Machine-learning estimates, not calculations

[ML-r2SCAN+rVV10] bcc V(110) on top of tetragonal NbP(101): work of separation = 4.97 J/m²
[ML-r2SCAN+rVV10] bcc K(110) on top of monoclinic Pt5Se4(001): work of separation = 1.32 J/m²
[ML-r2SCAN+rVV10] hexagonal NbSi2(0001) on top of rhombohedral KHoS2(0001) (remark: this method failed a lab check: work of separation): work of separation = 0.31 J/m²
[ML-r2SCAN+rVV10] orthorhombic ScGe(010) on top of monoclinic NbTe2(20-1): work of separation = 1.22 J/m²
[ML-r2SCAN+rVV10] monoclinic Co2Al9(101) on top of hexagonal K3Bi(10-10) (remark: this method failed a lab check: work of separation): work of separation = 0.97 J/m²
[ML-r2SCAN+rVV10] hexagonal Mg(0001) on top of cubic SrTiO3(110) (remark: this method failed a lab check: work of separation): work of separation = 1.18 J/m²
[ML-r2SCAN+rVV10] cubic TmMg(100) on top of oP10-CrB4(101): work of separation = 3.85 J/m²
[ML-r2SCAN+rVV10] cubic TaC(100) on top of TiO2(110) (P4_2/mnm) (remark: this method failed a lab check: work of separation): work of separation = 0.9 J/m²